1. NaY(SO3)2 (Pna2_1, #33): ML-DD-r²SCANH with spin-orbit coupling predicted band gap 8.14 eV
2. (10-11)-oriented Ti3Mn2Ga7Ni18 surface (P6_3/mmc, #194): ML-DFT-r2SCAN surface energy 2.08 J/m2
3. V3MoPO9 (Cm): ML-r²SCAN, quasi-harmonic to first order mean linear thermal expansion at 300 K by r2SCAN 4.5 10⁻⁶/K
4. Pbca HfO2(010) on Ia-3 Dy2O3(110): ML-r²SCAN+rVV10 (remark: this method failed a lab check) work of separation 2.47 J/m²
5. (11-21)-oriented SrZn5 surface (P6/mmm, #191): ML-r²SCAN+rVV10 surface energy 1.10 J/m2
6. CaTa2O4 (Pnnm, #58): ML-DFT-HSE06 predicted band gap 2.17 eV
7. La3TlO6 (R-3, #148): ML-DD-RSH-CAM with spin-orbit coupling predicted band gap 4.58 eV
8. TeSe (P1, #1), Cl_Se: ML-DFT-HSE06 (remark: further charges may be stable) transition level above valence band (+1/0) 0.75 eV
9. Al0.75Ga0.25As0.5625Sb0.4375–In0.625Al0.375As0.5625P0.4375 heterointerface, strained to InP (001): ML-HSE06 with spin–orbit coupling (remark: this method failed a lab check) hole barrier from the first layer into the second 0.40 eV
10. Na (110)/HfSiO4 (100): ML-r²SCAN+rVV10 with HSE06 band edges electron barrier 1.62 eV
11. Y2In on AlN(0001): ML-DFT-r2SCAN interface energy 1.22 J/m²
12. CdP2 (P4_12_12, #92): ML-DFT-r2SCAN (remark: without LO-TO splitting) highest zone-center phonon 462 cm-1